Compound	Space group	Case	Functional	Effective mass of electrons [m_0]
GaAuO₃	No. 2	-	ML-r²SCAN+U	1.58
Ba8Ir3PdO16	C2	-	ML-r2SCAN meta-GGA	12.1
Ca₂La₂MgTi₃O₁₂	No. 1	-	ML-r²SCAN+rVV10	1.06
Sr₂Ge₃O₈	No. 12	-	ML-r²SCAN, without spin-orbit coupling, over all directions	0.38
GeRuTe	No. 39	-	ML-r²SCAN+rVV10	0.74
U(HPN₃)₂	No. 164	-	ML-r²SCAN+rVV10	7.0
Li₂ThAs₂	No. 164	-	ML-r²SCAN+rVV10	0.63
NH₄PbCl₃	No. 62	-	ML-r²SCAN+rVV10	0.58
Tl₂RuICl₅	No. 42	-	ML-r²SCAN+rVV10	5.0
K₇LiSi₂As₃P₃	No. 4	-	ML-r²SCAN+rVV10	1.15
Tl₂PbSnF₆	No. 146	-	ML-r²SCAN+rVV10	0.93
Cs2Sc2ZnGe3S11	P-1	-	ML-r²SCAN+rVV10	1.97
ordered Mg₀.₈Zn₀.₂S	No. 4	-	ML-r²SCAN+rVV10	0.270
RbIn₃Cd(CN)₆	No. 149	-	ML-r2SCAN meta-GGA	0.62
antimony nitride	No. 198	-	ML-r²SCAN+rVV10	0.72
C₅H₄O₂S₃	No. 91	-	ML-r²SCAN+rVV10	5.7
SnBrCl	No. 11	-	ML-r²SCAN+U+rVV10	0.52
AlV₂Se₃O	No. 156	-	ML-r²SCAN+U	4.4
NiSc₂SbO₆	No. 5	-	ML-r²SCAN+U	3.3
Cs₂MgClBr₃	No. 11	-	ML-r²SCAN+rVV10	0.37
Yb₄Al₈MoO₂₁	No. 160	-	ML-r²SCAN+U	48
TeS₄	No. 9	-	ML-r²SCAN+rVV10	1.43
C12H14Cl2I4N2Pb	P21/c	-	ML-r²SCAN+rVV10	1.05
BeGa4As4S	P21/m	carriers: electrons	ML-HSE06 with spin-orbit coupling where it matters, over all directions	0.196